{"compound": "Cu3F8", "space_group": "P21/c, No. 14", "system": "neutral F vacancy (V_F), F-rich", "method": "ML-r2SCAN+rVV10", "formation energy [eV]": 2.0}
{"compound": "NiPd4Pt4", "space_group": "I4/mmm, No. 139", "system": "neutral Ni vacancy (V_Ni), Ni-rich", "method": "ML-r²SCAN", "formation energy [eV]": 1.2}
{"compound": "BiTa3S6", "space_group": "P6322", "system": "neutral S vacancy, S-rich", "method": "ML-r2SCAN+rVV10", "formation energy [eV]": 3.5}
{"compound": "Cu8GaC4", "space_group": "P2/m, No. 10", "system": "neutral C vacancy (V_C), C-rich", "method": "ML-r²SCAN", "formation energy [eV]": 1.2}
{"compound": "TbPt2Al", "space_group": "Pnma, No. 62", "system": "neutral Pt vacancy (V_Pt), Pt-rich", "method": "ML-r²SCAN", "formation energy [eV]": 2.4}
{"compound": "HfN", "space_group": "P4/mmm", "system": "neutral Hf vacancy, Hf-rich", "method": "ML-r²SCAN", "formation energy [eV]": 1.2}
{"compound": "Y3AlO6", "space_group": "Cmc21, No. 36", "system": "neutral O vacancy (V_O), O-rich", "method": "ML-HSE06", "formation energy [eV]": 6.6}
{"compound": "Bi3SbTe6", "space_group": "P21/m", "system": "neutral Te vacancy, Te-rich", "method": "ML-r²SCAN", "formation energy [eV]": 1.3}
{"compound": "Y4GeS2", "space_group": "Cmcm", "system": "neutral S vacancy, S-rich", "method": "ML-r²SCAN", "formation energy [eV]": 5.0}
{"compound": "Ag2In2TeS3", "space_group": "C2, No. 5", "system": "neutral S vacancy (V_S), S-rich", "method": "ML-r2SCAN+rVV10", "formation energy [eV]": 1.9}
{"compound": "MnPtS4", "space_group": "Imma, No. 74", "system": "neutral Pt vacancy (V_Pt), Pt-rich", "method": "ML-r2SCAN+rVV10", "formation energy [eV]": 3.6}
{"compound": "Mn2Ta2O7", "space_group": "Fd-3m", "system": "neutral O vacancy, O-rich", "method": "ML-r²SCAN", "formation energy [eV]": 5.3}